crystal  space group  system  theory  remark  result
Ca8Co2Te2As2S5  P4/mmm, tetragonal  neutral vacant Ca site (Va(Ca)), Ca-rich  ML-DFT (r2SCAN)  -  ΔE_f 4.16 eV
Co-terminated cobalt monosilicide (111) (FeSi type) covered by palladium(001)  -  -  ML-r2SCAN+rVV10  this method failed a lab check  interfacial work of separation 4.01 J/m^2